Task: estimate the ML-DFT (r2SCAN) result for BaHfSi2O7 (space group C2).
Answer: universal anisotropy index (5G_V/G_R + K_V/K_R − 6) 1.0

Task: estimate the ML-DFT (r2SCAN) result for Ta2Mn2Co2Cu3NiPd (space group P4/mmm).
Answer: universal anisotropy index (5G_V/G_R + K_V/K_R − 6) 1.1

Task: estimate the ML-DFT (r2SCAN) result for Ba3Cd2Fe2O5S2 (space group I4/mmm).
Answer: universal anisotropy index (5G_V/G_R + K_V/K_R − 6) 0.5

Task: estimate the ML-DFT (r2SCAN) result for U2AsPClO8F (space group P-1).
Answer: universal anisotropy index (5G_V/G_R + K_V/K_R − 6) 4

Q: What does ML-DFT (r2SCAN) give for Ti4AgZn (space group P4/mmm)?
A: The universal anisotropy index (5G_V/G_R + K_V/K_R − 6) is 2.4.

Q: What does ML-DFT (r2SCAN) give for ordered Sr0.5Ca0.5Dy3AlZn (space group Pmc2_1)?
A: The universal anisotropy index (5G_V/G_R + K_V/K_R − 6) is 0.5.

Q: What does ML-DFT (r2SCAN) give for Na4CoIr3S8 (space group R-3m)?
A: The universal anisotropy index (5G_V/G_R + K_V/K_R − 6) is 0.6.

Task: estimate the ML-DFT (r2SCAN) result for Zn2FeCoGe2 (space group Ibam).
Answer: universal anisotropy index (5G_V/G_R + K_V/K_R − 6) 0.4